Neither calculated nor measured, every value below is a machine-learned model's estimate of what the named method would find. Some random noise has been added.

With the surrogate DFT-HSE06 functional, the total complex binding energy (summed formation energies of the neutral constituents minus that of the neutral cluster) for a cluster of two Zn substituted next to a vacancy in diamond-cubic Ge (Fd-3m) works out to 1.93 eV.
Note that the surrogate DFT-HSE06 binding energy Eb (positive = bound) for neutral defects for Sr on Ge's site next to interstitial Ni in zinc-blende SiGe (F-43m, an ordered alloy) is about 2.4 eV.
In surrogate DFT-HSE06, the binding energy (positive if they attract) (between neutral defects) associated with vanadium at an interstitial site paired with substitutional ruthenium in Ge is 2.2 eV.
Within surrogate DFT-HSE06, the pairing energy (positive = bound) for neutral pair from neutral constituents for a Ga–Ta defect pair (Ga_Ge–Ta_Ge) in α-Ge comes to 0.47 eV.
Next is diamond-cubic Ge (Fd-3m) containing Fe at an interstitial site attached to a vacancy with four P on neighbouring lattice sites, where surrogate DFT-HSE06 puts the neutral-interstitial binding energy at about 3.9 eV.
In surrogate DFT-HSE06, the stepwise interstitial binding energy associated with the defect in diamond-cubic Ge (Fd-3m) made by adding an extra C atom between lattice sites to a vacancy with four Zn on neighbouring lattice sites (remark: all defects neutral) is 2.9 eV.
Here the pair binding energy (neutral defects, positive if bound) for the Fe(Si)-Hf(i) associate in diamond cubic silicon is given by surrogate DFT-HSE06 as about 2.04 eV.
For H on Ge's site next to interstitial Mn in diamond-cubic Ge (Fd-3m), the complex binding energy for neutral defects (positive means attraction) at the surrogate DFT-HSE06 level of theory is about 3.19 eV.
Applied to a substitutional Sb atom complexed with the Ni interstitial in diamond-cubic germanium, surrogate DFT-HSE06 gives the binding energy Eb (neutral pair from neutral constituents, energy cost of separating the pair) as 0.4 eV.
At the surrogate DFT-HSE06 level, the binding energy (positive if they attract) (between neutral defects) for P on Ge's site next to Pt on Ge's site in diamond-cubic Ge (Fd-3m) is 1.5 eV.
